Estimated by a model fitted to DFT

With ML-estimated r²SCAN+rVV10, we obtain for Im-3m Na(100) on Fm-3m K2Te(110) (remark: this method failed a lab check: work of separation) a separation work of 0.28 J/m2.
With ML-estimated r²SCAN+rVV10, we obtain for cubic magnesium stannide (111) on rhombohedral lithium cobalt oxide (0001) a separation work of 1.31 J/m2.
With ML-estimated r²SCAN+rVV10, we obtain for tetragonal tantalum arsenide (101) on tetragonal silver indium sulfide (101) (remark: this method failed a lab check: work of separation) a separation work of 1.72 J/m2.
With ML-estimated r²SCAN+rVV10, we obtain for lithium gallate (010) with a bismuth(0001) overlayer (remark: this method failed a lab check: a work of adhesion's change between two substrates) an ideal work of separation (W_sep) of 0.43 J/m2.
Calculations on tetragonal yttrium disilicide (103) on hexagonal thulium(0001) with ML-estimated r²SCAN+rVV10 yield a separation work of 2.7 J/m2.
With ML-estimated r²SCAN+rVV10, we obtain for lanthanum phosphate (001) with a gold(001) overlayer (remark: this method failed a lab check: a work of adhesion's change between two substrates) an ideal work of separation (W_sep) of 0.67 J/m2.
With ML-estimated r²SCAN+rVV10, we obtain for β-DyH2(111) on hexagonal cobalt(0001) a separation work of 2.4 J/m2.
With ML-estimated r²SCAN+rVV10, we obtain for orthorhombic chromium monoboride (111) on tetragonal copper dialuminide (110) a separation work of 3.19 J/m2.
With ML-estimated r²SCAN+rVV10, we obtain for R32 Ni3S2(10-11) on Pm-3m CsBr(110) (remark: this method failed a lab check: work of separation) a separation work of 0.36 J/m2.
Calculations on hexagonal barium nickelate (10-10) on corundum-type chromia(01-12) with ML-estimated r²SCAN+rVV10 yield a separation work of 0.95 J/m2.
Calculations on ζ-Fe2N-type ditungsten carbide (101) on γ-KNO3(11-20) with ML-estimated r²SCAN+rVV10 (remark: this method failed a lab check: work of separation) yield a separation work of 1.4 J/m2.
Calculations on cubic niobium carbide (100) on hexagonal tantalum disilicide (10-10) with ML-estimated r²SCAN+rVV10 yield a separation work of 2.7 J/m2.
With ML-estimated r²SCAN+rVV10, we obtain for CsCl-type TbMg(110) on MgCu2-type YPt2(110) a separation work of 3.17 J/m2.
With ML-estimated r²SCAN+rVV10, we obtain for Fd-3m Ca2Nb2O7(110) on Ia-3 Dy2O3(110) a separation work of 1.43 J/m2.
Calculations on cubic ZrIr3(100) on monoclinic CuAl(001) with ML-estimated r²SCAN+rVV10 yield a separation work of 5.99 J/m2.
Calculations on cubic FeCo(110) on tetragonal RuIn3(101) with ML-estimated r²SCAN+rVV10 (remark: this method failed a lab check: work of separation) yield a separation work of 2.63 J/m2.
Calculations on P-3m1 PtSe2(0001) on P213 CoSi(111) with ML-estimated r²SCAN+rVV10 yield a separation work of 2.23 J/m2.
With ML-estimated r²SCAN+rVV10, we obtain for L12 trinickel silicide (100) on cubic Laves phase NdMg2(110) a separation work of 3.36 J/m2.
With ML-estimated r²SCAN+rVV10, we obtain for B2 TbZn(111) on hexagonal cadmium selenide (0001)B (remark: this method failed a lab check: work of separation) a separation work of 2.46 J/m2.
Calculations on CuAu-I-type platinum manganese (101) on cubic strontium telluride (100) with ML-estimated r²SCAN+rVV10 (remark: this method failed a lab check: work of separation) yield a separation work of 1.12 J/m2.
With ML-estimated r²SCAN+rVV10, we obtain for P63/mmc Ti2AlC(0001) on Fd-3m LuRh2(110) a separation work of 4.68 J/m2.
With ML-estimated r²SCAN+rVV10, we obtain for Pnma NiSi(011) on C2/m Zn2V2O7(111) (remark: this method failed a lab check: work of separation) a separation work of 1.62 J/m2.
Calculations on WC-type zirconium monotelluride (10-11) on cubic gallium antimonide (110) with ML-estimated r²SCAN+rVV10 (remark: this method failed a lab check: work of separation) yield a separation work of 1.56 J/m2.
Calculations on P4/nmm Ta2Se(001) on P63/mmc TaS2(0001) with ML-estimated r²SCAN+rVV10 yield a separation work of 0.48 J/m2.
Calculations on tetragonal diiron boride (001) on cubic rubidium bromide (100) with ML-estimated r²SCAN+rVV10 (remark: this method failed a lab check: work of separation) yield a separation work of 0.13 J/m2.
With ML-estimated r²SCAN+rVV10, we obtain for α-Ga(001) on monoclinic hexaindium heptasulfide (001) (remark: this method failed a lab check: work of separation) a separation work of 0.77 J/m2.
With ML-estimated r²SCAN+rVV10, we obtain for tetragonal Si3Ge(112) [diamond structure (110)] on orthorhombic ruthenium diantimonide (110) a separation work of 1.58 J/m2.
With ML-estimated r²SCAN+rVV10, we obtain for palladium monosilicide (111) with a silver(111) overlayer (remark: this method has passed no lab check, and failed one on pairs that react) an ideal work of separation (W_sep) of 2.06 J/m2.
With ML-estimated r²SCAN+rVV10, we obtain for cubic yttrium monoselenide (100) on tetragonal lutetium phosphate (110) (remark: this method failed a lab check: work of separation) a separation work of 0.78 J/m2.
With ML-estimated r²SCAN+rVV10, we obtain for orthorhombic Fe3Al2Si4(010) on rhombohedral gallium oxide (01-12) (remark: this method failed a lab check: work of separation) a separation work of 1.91 J/m2.
Calculations on hexagonal hafnium diboride (0001) on cubic Ba3SnO(100) with ML-estimated r²SCAN+rVV10 yield a separation work of 2.17 J/m2.
Calculations on I41md NbP(103) on Imm2 Cu2SnTe3(101) with ML-estimated r²SCAN+rVV10 yield a separation work of 1.15 J/m2.